At the ML-r2SCAN with HSE06 band edges level, N on S's site in Cu6SnWS8 in F-43m (in the growth that favours it most) (remark: further charges may be stable) shows an E_form (EF at midgap) of 2.23 eV.
According to ML-r2SCAN+rVV10 with HSE06 band edges, a substitutional vanadium impurity at the antimony site in hexagonal GaSb in P6_3mc (growth conditions most conducive to defect formation) (remark: further charges may be stable) has an E_form (EF at midgap) of 1.84 eV.
According to ML-r2SCAN+rVV10 with HSE06 band edges, Si on Al's site in Cu2Al2Te3Se in C2 (in the growth that favours it most) (remark: further charges may be stable) has an E_form (EF at midgap) of 1.19 eV.
According to ML-r2SCAN with HSE06 band edges, N_O in rhombohedral ZnAl10O16 in R3m (growth conditions most conducive to defect formation) (remark: further charges may be stable) has an E_form (EF at midgap) of 1.52 eV.
According to ML-r2SCAN with HSE06 band edges, Be on B's site in BPO4 in I-4 (in the growth that favours it most) (remark: further charges may be stable) has an E_form (EF at midgap) of -0.75 eV.
At the ML model of the study of a defect (r2SCAN, against HSE06's band edges) level, Ti_Nb in rhombohedral ordered LiTa0.125Nb0.875O3 in R3 (remark: further charges may be stable) shows a formation energy of the defect with the Fermi level at mid-gap, under growth conditions that favour it of -0.07 eV.
According to ML-r2SCAN with HSE06 band edges, La_i in orthorhombic Y3GaS6 in Cmc2_1 (growth conditions most conducive to defect formation) (remark: further charges may be stable) has an E_form (EF at midgap) of 2.97 eV.
At the ML-r2SCAN+rVV10 with HSE06 band edges level, O_Te in monoclinic Ag2HgSnTe3S in Cm (growth conditions most conducive to defect formation) (remark: further charges may be stable) shows an E_form (EF at midgap) of 1.46 eV.
At the ML-r2SCAN with HSE06 band edges level, Sb_Ge in monoclinic ordered BeGeAs1.5P0.5 in C2 (growth conditions most conducive to defect formation) (remark: further charges may be stable) shows an E_form (EF at midgap) of 1.07 eV.
According to ML-r2SCAN with HSE06 band edges, Va_As in monoclinic As2Si2O7 in P2_1/c (growth conditions most conducive to defect formation) (remark: further charges may be stable) has an E_form (EF at midgap) of 2.81 eV.
At the ML model of the study of a defect (r2SCAN, against HSE06's band edges) level, interstitial C in BaLuHO2 in P212121 (remark: further charges may be stable) shows a formation energy of the defect with the Fermi level at mid-gap, under growth conditions that favour it of 4.18 eV.
According to ML-r2SCAN with HSE06 band edges, Y_i in cubic YLa3S6 in Ia-3 (growth conditions most conducive to defect formation) (remark: further charges may be stable) has an E_form (EF at midgap) of -1.37 eV.
At the ML-r2SCAN with HSE06 band edges level, S_Te in monoclinic TeS2 in P2_1/c (growth conditions most conducive to defect formation) (remark: further charges may be stable) shows an E_form (EF at midgap) of 0.15 eV.
At the ML-r2SCAN with HSE06 band edges level, Zr on La's site in LaAgTeS in P21/c (in the growth that favours it most) (remark: further charges may be stable) shows an E_form (EF at midgap) of 1.31 eV.
At the ML-r2SCAN with HSE06 band edges level, N_S in orthorhombic MgSiS3 in Pbam (growth conditions most conducive to defect formation) (remark: further charges may be stable) shows an E_form (EF at midgap) of 1.64 eV.
According to ML-r2SCAN+rVV10 with HSE06 band edges, Va_F in orthorhombic MgSn4PbF12 in Pna2_1 (growth conditions most conducive to defect formation) (remark: further charges may be stable) has an E_form (EF at midgap) of 0.76 eV.